crystal & symmetry & case & theory & result \\
\hline
Mn$_3$TaCa$_3$O$_{11}$ & #5 & - & ML-r2SCAN+U & conduction-band effective mass 1.1 m_0 \\
HgKP$_3$O$_9$ & #146 & (01$\bar{1}$2)-oriented surface & ML-r2SCAN+rVV10 & ionization potential (IP) 7.6 eV \\
RuLuB$_4$ & #55 & neutral V$_{B}$, B-rich & ML-DFT-r2SCAN & ΔE$_f$ 1.7 eV \\
RbTl$_3$Se$_2$O$_8$ & #164 & - & ML-DFT-r2SCAN & effective mass of a hole (m*$_h$) 2.8 m_0 \\